Machine-learning estimates, not calculations

| Crystal | Functional | Work of separation [J m⁻²] |
|---|---|---|
| MAX-phase Ti2GaN(0001) deposited on hexagonal SrPd5(0001) | ML-r2SCAN+rVV10 | 5.37 |
| cubic VN(100) deposited on bcc Mo(110) | ML-r2SCAN+rVV10 | 3.1 |